KNa2Cd2F7 (I4/mmm) by ML-r2SCAN => splitting between the lowest and second-lowest conduction bands 1.6 eV
Cs2Li2TiSe4 (P42/mcm) by ML-r2SCAN+rVV10 => splitting between the lowest and second-lowest conduction bands 0.0 eV
P10H12FNpO3 (P21) by ML-r2SCAN+rVV10 => splitting between the lowest and second-lowest conduction bands 0.0 eV
Cs2PbAt2F2 (I4/mmm) by ML-r2SCAN+rVV10 => splitting between the lowest and second-lowest conduction bands 0.6 eV